crystal	symmetry	system	theory	remark	result
YSnF7	P21/c	(011) surface, from the bulk band edges	ML-HSE06	-	IP 11.87 eV
monoclinic MgGa$_2$Te$_2$Se$_2$	C2	-	ML-r2SCAN+rVV10	without LO-TO splitting	ω$_{max}$(Γ) 282 1/cm
cubic LiBaZnInF$_6$	F$\bar{4}$3m	-	ML-r2SCAN	-	B$_0$ 66 GPa
rhombohedral Fe$_6$Rh	R$\bar{3}$m	(01$\bar{1}$2) facet	ML-r2SCAN	-	E$_{vac}$ − E$_F$ 4.07 eV
amorphous Ga$_{13}$Ge$_{23}$Se$_{64}$	-	-	ML-HSE06	a learned potential made the glass	predicted band gap E$_g$ excluding band-tail states 2.19 eV
KLaAl2Ge3O11	P21/c	-	ML-r2SCAN	-	predicted band gap 4.46 eV
tetragonal lithium tetrachloroaluminate (LiAlCl$_4$)	I$\bar{4}$	-	ML-r2SCAN	-	electronic dielectric permittivity ε$_{el}$ (r2SCAN meta-GGA) 2.41
amorphous La$_{0.64}$Sc$_{0.2}$Ca$_{0.16}$O$_{1.42}$	-	-	ML-r2SCAN	a learned potential made the glass	static k value 23.5
V(SbO3)(O2)	Cc	-	ML-r2SCANh	-	predicted band gap 3.35 eV
amorphous Hf$_{0.55}$Al$_{0.19}$La$_{0.14}$Y$_{0.12}$O$_{1.775}$	-	-	ML-r2SCAN+rVV10	a learned potential made the glass	density 7.51 g/cm^3
tetragonal Ca$_3$Be$_2$Co$_2$GeB	P4mm	-	ML-r2SCAN	without LO-TO splitting	ω$_{max}$(Γ) 749 1/cm
Ca(N3)2	Fddd	(001) surface	ML-r2SCAN	-	IP 6.89 eV